Predictions of a model fitted to DFT for known or invented materials:

When the CuZn (110)/zircon-type HfSiO4 (100) interface is calculated with ML-r2SCAN+rVV10 with HSE06 band edges, the electron barrier is 2.6 eV.